Approximate values: calculated results with some random noise added.

We report the approximate HSE06 site energy w.r.t. the main interface site (substituting for Ga, 1st GaN atomic layer) for Sn in place of Al or Ga at the interface of Al0.25Ga0.75N on GaN(0001) (2.85×10¹⁴ per cm²) as 0.0 eV.
For Zr on Y's site next to a vacancy of Y in cubic Y2O3 (Ia-3) (remark: the host may rearrange around Zr_Y–v_Y(+2); the host may rearrange around Zr_Y–v_Y(+1)), approximate PBE0 gives the (1+/2+) charge transition level above the VBM as 1.12 eV.
In the approximate r²SCAN+rVV10 description of bilayer MoZnTeO6, the separation work is about 0.79 J/m².
In this work, the E$_{seg}$ per defect for the Σ5(310) boundary of copper with its most spacious atomic site left vacant at the approximate r²SCAN (Ansatz, relaxing) level is 0.2 eV.
